Machine-learning estimates, not calculations

| Crystal | Theory | Remark | Result |
|---|---|---|---|
| P$\bar{3}$m1 Ta$_{2}$C(0001) covered by Fm$\bar{3}$m Ca(100) | ML-estimated r²SCAN+rVV10 | - | work of separation per unit area 2.08 J/m^2 |
| Fm-3m Co2MnAl(100) on Fm-3m NbC(100) | ML-estimated r²SCAN+rVV10 | - | work of separation per unit area 3.25 J/m^2 |
| P63/mmc CrSb(0001) on I4/mmm MoSi2(001) | ML-estimated r²SCAN+rVV10 | - | work of separation per unit area 2.47 J/m^2 |
| Pm-3m BaZrO3(110) on R-3m CuAlO2(01-12) | ML-estimated r²SCAN+rVV10 | - | work of separation per unit area 1.5 J/m^2 |
| Im$\bar{3}$m Na(110) covered by R$\bar{3}$c Ti$_{2}$O$_{3}$(01$\bar{1}$2) | ML-estimated r²SCAN+rVV10 | - | work of separation per unit area 0.62 J/m^2 |
| CuAu(101) in contact with TiSi(110) | ML-estimated r²SCAN+rVV10 | this method has passed no lab check, and failed one on pairs that react | interface separation energy 2.38 J/m^2 |
| Im$\bar{3}$m W(110) covered by Pm$\bar{3}$m YPt$_{3}$(110) | ML-estimated r²SCAN+rVV10 | - | work of separation per unit area 5.13 J/m^2 |
| F$\bar{4}$3m CdS(100) covered by P4/mmm TiAlN$_{2}$(110) [rock salt (100)] | ML-estimated r²SCAN+rVV10 | this method failed a lab check: work of separation | work of separation per unit area 1.08 J/m^2 |
| P63mc ZnO(11-20) on P2/c ScTaO4(11-1) | ML-estimated r²SCAN+rVV10 | - | work of separation per unit area 1.27 J/m^2 |
| Ama2 Sr$_{2}$GeSe$_{4}$(010) covered by Fm$\bar{3}$m Co(110) | ML-estimated r²SCAN+rVV10 | this method failed a lab check: work of separation | work of separation per unit area 1.62 J/m^2 |
| F$\bar{4}$3m InP(100) covered by F$\bar{4}$3m CuBr(110) | ML-estimated r²SCAN+rVV10 | - | work of separation per unit area 1.06 J/m^2 |
| Pm-3m Ni3Si(110) on Pmmn Cu3Ge(100) | ML-estimated r²SCAN+rVV10 | - | work of separation per unit area 3.64 J/m^2 |
| Fm$\bar{3}$m MgO(100) covered by Fm$\bar{3}$m CaSe(100) | ML-estimated r²SCAN+rVV10 | - | work of separation per unit area 0.4 J/m^2 |
| Fddd TiGe$_{2}$(010) covered by Pbcn V$_{2}$C(010) | ML-estimated r²SCAN+rVV10 | - | work of separation per unit area 3.48 J/m^2 |
| Zr(0001) in contact with Cu$_{2}$O(111) | ML-estimated r²SCAN+rVV10 | this method failed a lab check: a work of adhesion's change between two substrates | interface separation energy 4.49 J/m^2 |
| Pt(001) in contact with corundum-structured Ga$_{2}$O$_{3}$(0001) | ML-estimated r²SCAN+rVV10 | this method failed a lab check: a work of adhesion's change between two substrates | interface separation energy 1.34 J/m^2 |
| P63/mmc Tm(0001) on P-6m2 GaSe(0001) | ML-estimated r²SCAN+rVV10 | this method failed a lab check: work of separation | work of separation per unit area 1.53 J/m^2 |
| P6$_{3}$mc PbI$_{2}$(0001) covered by Fddd TiSi$_{2}$(001) | ML-estimated r²SCAN+rVV10 | this method failed a lab check: work of separation | work of separation per unit area 0.58 J/m^2 |
| Imm2 SrSi$_{6}$N$_{8}$(010) covered by P6$_{4}$22 TaSi$_{2}$(0001) | ML-estimated r²SCAN+rVV10 | this method failed a lab check: work of separation | work of separation per unit area 2.59 J/m^2 |
| F$\bar{4}$3m ZnSe(100) covered by Pm$\bar{3}$m CsCl(100) | ML-estimated r²SCAN+rVV10 | - | work of separation per unit area 1.03 J/m^2 |
| Cmce P(010) covered by Pm$\bar{3}$m NdCd(100) | ML-estimated r²SCAN+rVV10 | this method failed a lab check: work of separation | work of separation per unit area 2.22 J/m^2 |
| I4/mmm NbPd3(101) on Pm-3m MgAu(111) | ML-estimated r²SCAN+rVV10 | - | work of separation per unit area 3.13 J/m^2 |
| Co(0001) in contact with CoSi(110) | ML-estimated r²SCAN+rVV10 | this method has passed no lab check, and failed one on pairs that react | interface separation energy 3.6 J/m^2 |
| P6$_{3}$/mmc MoTe$_{2}$(0001) covered by P4$_{2}$/mnm RuO$_{2}$(101) | ML-estimated r²SCAN+rVV10 | this method failed a lab check: work of separation | work of separation per unit area 0.4 J/m^2 |
| Fd-3m NdMg2(111) on Immm RbO(001) | ML-estimated r²SCAN+rVV10 | this method failed a lab check: work of separation | work of separation per unit area 0.27 J/m^2 |
| CuZn(110) in contact with Li$_{3}$PO$_{4}$(010) | ML-estimated r²SCAN+rVV10 | this method failed a lab check: a work of adhesion's change between two substrates | interface separation energy 0.58 J/m^2 |
| Fm$\bar{3}$m MgSe(100) covered by P4/mmm TiAlN$_{2}$(001) [rock salt (100)] | ML-estimated r²SCAN+rVV10 | this method failed a lab check: work of separation | work of separation per unit area 0.9 J/m^2 |
| I4/mcm Ba$_{3}$SiO$_{5}$(110) covered by Pmc2$_{1}$ ScAlN$_{2}$(100) [wurtzite (11-20)] | ML-estimated r²SCAN+rVV10 | - | work of separation per unit area 2.04 J/m^2 |
| I$\bar{4}$2d SiO$_{2}$(101) covered by Fm$\bar{3}$m CeO$_{2}$(111) | ML-estimated r²SCAN+rVV10 | - | work of separation per unit area 2.16 J/m^2 |
| In(101) in contact with Al-terminated Nb$_{2}$AlC(0001) | ML-estimated r²SCAN+rVV10 | this method has passed no lab check, and failed one on pairs that react | interface separation energy 1.8 J/m^2 |
| R-3m RbLaO2(10-14) on Fd-3m C(110) | ML-estimated r²SCAN+rVV10 | - | work of separation per unit area 0.65 J/m^2 |
| Fm$\bar{3}$m Ir$_{2}$P(111) covered by Fd$\bar{3}$m LaRh$_{2}$(111) | ML-estimated r²SCAN+rVV10 | - | work of separation per unit area 2.97 J/m^2 |